Estimates, from a fitted model

Table. ML-estimated compression modulus [GPa].
RbAl8CuRu is 72
BaSc4Si2Se3 is 67
W4Er2Al3O3 is 193
K2MgSe2O12H8 is 27.3
Ba0.85Sr0.15V2O6 is 49.8
MgHfN2 is 193
Al2Co is 131
Y4SiSb2O11 is 112